# Approximate values from a learned model (not calculations)

ML-r2SCAN+rVV10 gives monolayer PtTe2 on Zn(10-10) a work per unit area to rigidly separate the interface of 0.53 J/m^2.
ML-r2SCAN+rVV10 predicts that the ZrN(100)/MoSe$_{2}$ monolayer junction has a work per unit area to rigidly separate the interface of 1.13 J/m^2.